Estimates only: a machine-learned model predicted what each named method would give, and no value below is a calculation or measurement. Some random noise has been added.

For reference, the ML-r2SCAN+rVV10 work of adhesion (energy per area to part the interface into relaxed surfaces, leaving the impurity where the energy is lower) for Sn(100) deposited over a sheet density of 8.0e14 O atoms per cm² on B-terminated ZrB2(0001) (remark: this method has passed no lab check, and failed one on pairs that react) is about 1.09 J/m².
When the Ag(111)/W2C(111) stack with O impurities at 7.1e14 cm⁻² between the layers (remark: this method has passed no lab check, and failed one on pairs that react) is treated with ML-r2SCAN+rVV10, the work of adhesion (energy per area to part the interface into relaxed surfaces, leaving the impurity where the energy is lower) is 0.97 J/m².
Question: For the interface between Al(111) and TaB(111) containing 4.9 atoms of Zr per square nanometre (remark: this method has passed no lab check, and failed one on pairs that react), what is the relaxed work of separation (impurity left on the energetically preferred surface) in ML-r2SCAN+rVV10? Answer: 3.5 J/m².
The ML-r2SCAN functional places the relaxed work of separation for the Ir(111)/tetragonal zirconia-type ZrO2(101) interface with Si at 11.0 atoms per nm² (remark: not checked against measurements) at 1.0 J/m².
Entry for Au(111) deposited over Cl at a dose of 1.0e15 cm^-2 on TiN(001) (remark: not checked against measurements): ML-r2SCAN work of separation (relaxed, with the impurity staying on whichever surface gives the lower energy) = about 0.1 J/m².
What does ML-r2SCAN+rVV10 give for the relaxed adhesion energy (work per area to split the interface, minimized over which surface keeps the impurity) of Pd(001) in contact with B-terminated Mo2B(001) across an interface containing an amount of B equivalent to 0.56 ML (remark: this method has passed no lab check, and failed one on pairs that react)? about 3.0 J/m².
ML-r2SCAN+rVV10 predicts the relaxed interfacial work of separation for Re(0001) on WO3(010) with 3/4 ML of C between them (remark: this method failed a lab check: a work of adhesion's change between two substrates) to be about 0.8 J/m².
Here the relaxed separation work (lower of the values for leaving the impurity on the film or on the substrate) for the Bi(0001)/YOF(0001) junction incorporating B at 1.57 monolayer coverage (remark: this method failed a lab check: a work of adhesion's change between two substrates) is given by ML-r2SCAN+rVV10 as 0.45 J/m².
For Mo(110) bonded to AlPO4(10-12) with Cl at a coverage of 0.94 ML in between (remark: this method failed a lab check: a work of adhesion's change between two substrates), the ML-r2SCAN+rVV10 interfacial work of separation (both surfaces relaxed, impurity retained by the one that binds it more strongly) is 0.9 J/m².
Our ML-r2SCAN+rVV10 estimate of the relaxed work of separation for a film of Ag(001) on Al-terminated Ti2AlN(0001) with 14.2 atoms/nm² of Mn at the interface (remark: this method has passed no lab check, and failed one on pairs that react) is 2.8 J/m².
ML-r2SCAN+rVV10 work of separation after relaxation for the Ag(001)/Nb2O5(111) stack with 1.2e15 atoms/cm² of S between the layers (remark: this method failed a lab check: a work of adhesion's change between two substrates): 0.4 J/m².
Result for a film of Cu(001) on TaB(111) with 4.3 atoms/nm² of S at the interface (remark: not checked against measurements), ML-r2SCAN level, work of separation (relaxed, with the impurity staying on whichever surface gives the lower energy): 1.13 J/m².
Result for Ta-terminated Ta2N(10-11) covered first with H at a dose of 1.4e15 cm^-2 and then with Au(111) (remark: not checked against measurements), ML-r2SCAN level, relaxed work of separation: about 0.94 J/m².
ML-r2SCAN relaxed separation work for the interface between Ru(0001) and β-silicon nitride-type Si3N4(10-10) containing H at an areal density of 3.4 nm^-2 (remark: not checked against measurements): 1.22 J/m².
The interfacial work of separation (both surfaces relaxed, impurity retained by the one that binds it more strongly) obtained with ML-r2SCAN for a layer of Ta(110) on a substrate of MoSi-terminated Mo3Si(001) with 5.3e14 C atoms per square centimetre sandwiched between them (remark: not checked against measurements) is 3.3 J/m².
